ML estimates for known or invented materials (not calculations):

We ran ML-r2SCAN+rVV10 on the (131) surface of Mo3CoP4 (space group #12) and found that its surface energy per unit area is 2.02 J m⁻². We ran ML-r2SCAN+rVV10 on AsP5 (space group Cm) and found that its hole effective mass mh* is 0.39 m_0. When Cs3InO3 (space group #12) is calculated with ML-DFT (r2SCAN), the E_form is -1.53 eV per atom. When the (311) surface of PdPtCu2 (space group Fm-3m) is calculated with ML-DFT (r2SCAN), the vacuum work function is 4.88 eV. We ran ML-DFT (r2SCAN) on Fr2H3OsF3 (space group P21) and found that its bulk modulus B0 is 22.3 GPa. We ran ML-DFT (r2SCAN) on ZnCd7Hg8Se16 (space group Pc) and found that its E_form is -0.51 eV per atom. We ran ML-DFT (r2SCAN) on Fe2Ga4Al (space group #127) and found that its electron-phonon resistivity at 300 K is 82 micro-ohm cm. When Mg(WO)2(MoO4)2 (space group #43) is calculated with ML-r2SCAN+U, the electron band mass is 1.34 m_0.